Estimates, from a fitted model

Columns: ML-estimated elastic constant C33 [GPa]; ML-estimated Debye temperature [kelvin]; ML-estimated energy of formation [eV/at.]; ML-estimated shear modulus [GPa]; ML-estimated bulk modulus [GPa]
Ho₀.₆Gd₀.₄, 74 179 -0.09 24 40.1
CrGe₂, 245 467 -0.04 90 118
LaCd₂, 63 181 -0.37 22 47.6
AlSn₂, 101 239 -0.05 24 56
HoNi₂B₂N, 316 434 -0.78 90 205
Gd₂SmTl, 78 163 -0.35 23 49.2